Learned estimates of DFT results for real and hypothetical materials:

With ML-r2SCAN with HSE06 band edges, we obtain for Pᵢ in AgCaP [P6₃/mmc] (defect formation energy minimized over growth conditions) (remark: further charges may be stable) an energy of defect formation with the Fermi level at the gap centre of 0.84 eV. With an ML model of the study of a defect (r2SCAN+rVV10, against HSE06's band edges), we obtain for Hᵢ in BiCaSe₂F [P4/nmm] (remark: further charges may be stable) an E_form (mid-gap Fermi level, growth conditions favoring the defect) of 0.76 eV. Calculations on Pᵢ in magnesium metasilicate (MgSiO₃) [C2/c] with an ML model of the study of a defect (r2SCAN, against HSE06's band edges) (remark: further charges may be stable) yield an E_form (mid-gap Fermi level, growth conditions favoring the defect) of 5.83 eV. Calculations on Ti_Sb in AlCdSbTe [Pmn2₁] with an ML model of the study of a defect (r2SCAN+rVV10, against HSE06's band edges) (remark: further charges may be stable) yield an E_form (mid-gap Fermi level, growth conditions favoring the defect) of 2.24 eV. With ML-r2SCAN+rVV10 with HSE06 band edges, we obtain for Cl_Se in ZnGe₄Se₅ [R3m] (defect formation energy minimized over growth conditions) (remark: further charges may be stable) an energy of defect formation with the Fermi level at the gap centre of 0.89 eV. With ML-r2SCAN+rVV10 with HSE06 band edges, we obtain for Auᵢ in Ni₃Cs₂S₄ [P6₃/mmc] (defect formation energy minimized over growth conditions) (remark: further charges may be stable) an energy of defect formation with the Fermi level at the gap centre of 1.85 eV. Calculations on V_Ti in TiPb₂S₄ [Pbam] (defect formation energy minimized over growth conditions) with ML-r2SCAN with HSE06 band edges (remark: further charges may be stable) yield an energy of defect formation with the Fermi level at the gap centre of 0.74 eV. With an ML model of the study of a defect (r2SCAN, against HSE06's band edges), we obtain for interstitial H in LiInZrSn2Ta2O13 [P21] (remark: further charges may be stable) an E_form (mid-gap Fermi level, growth conditions favoring the defect) of -0.23 eV.